CaMg2Sc3Al2 (P2/c); ML-DFT (r2SCAN); resistivity–mean free path product along the worst axis: 36.6 ×10⁻¹⁶ Ω m²
Np2NbH3ClF2 (P4/nmm); ML-DFT (r2SCAN); resistivity–mean free path product along the worst axis: 280 ×10⁻¹⁶ Ω m²
ReNiAu2 (P4mm); ML-DFT (r2SCAN); resistivity–mean free path product along the worst axis: 13.9 ×10⁻¹⁶ Ω m²
Ca3TiIn9Pd12Pt3 (I4/mmm); ML-DFT (r2SCAN); resistivity–mean free path product along the worst axis: 31.7 ×10⁻¹⁶ Ω m²
Mn5W (C2/m); ML-DFT (r2SCAN); resistivity–mean free path product along the worst axis: 26.1 ×10⁻¹⁶ Ω m²
Y2NiFe3 (P6_3/mmc); ML-DFT (r2SCAN); resistivity–mean free path product along the worst axis: 23.6 ×10⁻¹⁶ Ω m²
Cu3AlRh12 (P4/mmm); ML-DFT (r2SCAN); resistivity–mean free path product along the worst axis: 9.0 ×10⁻¹⁶ Ω m²
CuMgZn2S4 (C2/m); ML-DFT (r2SCAN); resistivity–mean free path product along the worst axis: 97 ×10⁻¹⁶ Ω m²